## In0.125Al0.0625Ga0.8125As/In0.0625Al0.4375Ga0.5As0.5P0.5 heterostructure on a (001) InP substrate
ML-HSE06 + SOC results
remark: this method failed a lab check
valence band offset of In0.125Al0.0625Ga0.8125As with respect to In0.0625Al0.4375Ga0.5As0.5P0.5: 0.28 eV

## film of amorphous Si2Sm2O7 on 4H-SiC
ML-r²SCAN with hybrid band edges results
remark: a learned potential made the glass; this method failed a lab check; 4f levels left out
conduction band offset of Si2Sm2O7 with respect to 4H-SiC: 1.58 eV

## amorphous Fe57Co35B8
ML-DFT-r2SCAN results
remark: a learned potential made the glass
mass density ρ_m: 7.93 g/cm^3

## Ag2Zn3Zr5Y5 in P3m1, No. 156
ML-DFT-r2SCAN results
shear modulus: 33.8 GPa

## Ru5Y3O12 in Ia-3d, No. 230
ML-r²SCAN+U results
electron effective mass m*: 4.0 m_0

## Al3Bi2As3O12(10-1) surface in C2/c, No. 15
ML-DFT-r2SCAN results
surface formation energy: 0.59 J/m²

## Pd3Ga5ZnTl2Ba3 in R-3m, No. 166
ML-DFT-r2SCAN results
formation enthalpy: -0.52 eV per atom

## amorphous Hf50Zn18Ge17Ta15 oxide
ML-r²SCAN+rVV10 results
remark: a learned potential made the glass
mass density ρ_m: 7.84 g/cm^3

## Ta2O5-PbO-TiO2 glass (32.6 mol% PbO and 25.5 mol% TiO2, balance Ta2O5)
ML-DFT-r2SCAN results
remark: a learned potential made the glass
static dielectric constant ε_0: 21.8

## YSiBO5 in P-1, No. 2
ML-DFT-r2SCAN results
hole effective mass m_p*: 3.9 m_0

## amorphous Al49Ba27Ta24 oxide
ML-r²SCAN+rVV10 results
remark: a learned potential made the glass
Young's modulus: 75 GPa

## InAu5Ge in P4/mmm, No. 123
ML-r²SCAN, from the Fermi surface results
average Drude plasma frequency: 7.38 eV

## MgCa2PN in P21/m, No. 11
ML-DFT-r2SCAN results
electronic dielectric constant: 6.60

## VRh on Ge(001)
ML-r²SCAN with HSE06 band edges results
remark: this method failed a lab check
Schottky barrier Φ_n: 0.57 eV

## film of amorphous Hf0.8B0.2O1.9 on InGaAs2
ML-r²SCAN with hybrid band edges results
remark: a learned potential made the glass; this method failed a lab check
conduction band offset of Hf0.8B0.2O1.9 with respect to InGaAs2: 3.09 eV

## rhombohedral NiTiO3(0001)/hexagonal MoS2(0001) interface
ML-r²SCAN+rVV10 with HSE06 band edges results
valence band offset of NiTiO3 with respect to MoS2: -0.48 eV

## PbBa2Si2O7(221) surface in C2/c, No. 15, from the bulk band edges
ML-DFT-HSE06 results
ionisation energy: 6.66 eV

## TaIr on AlGaN2(0001)
ML-r²SCAN with HSE06 band edges results
remark: this method failed a lab check
Schottky barrier Φ_n: 1.75 eV

## interface between Au3Pd and amorphous ZrO2
ML-DFT-r2SCAN results
remark: a learned potential made the glass; this method failed a lab check
effective metal work function: 4.93 eV

## Zn2LaCa4O6(110) surface in C2/c, No. 15
ML-DFT-r2SCAN results
work function: 2.66 eV

## C7H6ClNO3S(011) surface in P21/c, No. 14
ML-r²SCAN+rVV10 results
surface formation energy: 0.14 J/m²

## Fe14Mg3O24 in Cm, No. 8, V_{O}
ML-DD-RSH-CAM results
remark: further charges may be stable
transition level ε(+/0) measured from the VBM: 3.01 eV

## tin dioxide in P42/mnm, No. 136, Au_{Sn}
an ML model of the study of a defect (r²SCAN, against HSE06's band edges, with one trapped carrier's self-interaction removed) results
remark: further charges may be stable
ΔE_f of the defect at midgap under optimal growth conditions for its formation: 3.73 eV

## Ca2Au3Sn3 in Pmmn
ML-DFT-r2SCAN results
shear modulus: 24.5 GPa

## P-6m2 WN(10-10) on F-43m InP(100), fit 3
ML-r²SCAN+rVV10 with HSE06 band edges results
remark: this method failed a lab check
Schottky barrier Φ_n: 0.74 eV

## F-43m ZnS(110) on Fm-3m Na2Se(111)
ML-r²SCAN+rVV10 results
remark: this method failed a lab check
separation work: 0.28 J/m²

## film of amorphous Ge0.4Hf0.6O2 on GaN
ML-r²SCAN with hybrid band edges results
remark: a learned potential made the glass; this method failed a lab check
conduction band offset of Hf0.6Ge0.4O2 with respect to GaN: 1.71 eV

## Al26GaP27 in F-43m, No. 216
ML-r²SCAN+D4 results
K_0: 91 GPa

## Zr49W39Ni12 glass
ML-DFT-r2SCAN results
remark: a learned potential made the glass
energy of formation ΔE_f: 0.15 eV per atom

## amorphous Sr78Y22 oxide
ML-r²SCAN with HSE06's shift results
remark: a learned potential made the glass; this method failed a lab check
predicted optical band gap E_g from the Tauc plot: 3.99 eV

## amorphous As42Ge15Se23Te20
ML-r²SCAN+D3 results
remark: a learned potential made the glass
per-atom formation energy: 0.04 eV per atom

## La2ScRh4As3 in P-4m2
ML-DFT-r2SCAN results
Drude plasma energy ħΩ_p: 2.39 eV